formula & space group & theory & result \\
\hline
SrCr(SeO3)2 & Pmn21 & ML-HSE06 & optical birefringence 0.08 \\
P63mc AlN(0001)A on Pmc21 InGaN2(110) [wurtzite (10-10)] & - & ML-r2SCAN+rVV10 with HSE06 band edges & conduction band discontinuity ΔE$_c$ (positive if higher in the film) 3.2 eV \\